Rough figures, taken from calculations and perturbed at random

According to approximate HSE06, a nearest-neighbor Ca(Hf)–Sr(Hf) pair in baddeleyite-type HfO2 (remark: the host may rearrange around Ca_Hf–Sr_Hf(-1); the host may rearrange around Ca_Hf(0)) has a binding energy (positive if they attract) (Ca_Hf(0) + Sr_Hf(-1) → Ca_Hf–Sr_Hf(-1)) of 0.75 eV.